Estimates, from a fitted model

For each compound: ML-estimated formation enthalpy [eV/atom]; ML-estimated Debye characteristic temperature [K]
Ho2 O13 S5 | -2.1 270
Co2 P1 Ta1 | -0.64 390
Zr5Ru24 | -0.15 380
Cl3 Cr1 O9 (R-3) | -0.30 220
MnZn2O3 | -1.9 430
Cu1 H2 | 0.13 410
AgS2 | -0.09 240
Cs2AsCl5 | -1.5 150
Cr1 Li2 S4 | -0.9 290
Hf1 In2 (Fd-3m) | -0.27 240
Cl1 S1 Sm1 | -2.5 260
Mg<sub>0.2688</sub>In<sub>0.2912</sub>C | 0.42 330
Cd1 Cl6 Cs4 | -2.1 140
Cs1 K1 S1 | -1.3 160
Al1 B1 Na3 P3 | -0.51 330
BaZn | -0.20 170
Br6 Hf1 K2 (Fm-3m) | -1.9 140
Zr<sub>0.88</sub>Ta<sub>0.15</sub>Se<sub>2</sub> | -1.4 210
C2 O2 Pr2 | -2.2 280
Mo1 N3 Na3 (Cc) | -0.47 380
W0.85Cr0.15N0.94 | -0.36 490
Ag8SiO6 | -0.73 190
Rb2 S11 Sb4 | -0.48 180
Zn15Sn4 | -0.01 220
Ni1 Pb2 | -0.02 170
O2 Sm1 | -3.3 420
Y<sub>2.98</sub>Nb<sub>0.02</sub>Fe<sub>5</sub>O<sub>12</sub> (Ia-3d) | -2.6 560
Lu14Cu51 | -0.22 270
Be1 Ga2 O4 | -2.5 670
Al1 H6 K3 | -0.32 380
Ni3 Sn7 | -0.22 260
Pt0.7275Mn0.2425S2 | -0.46 270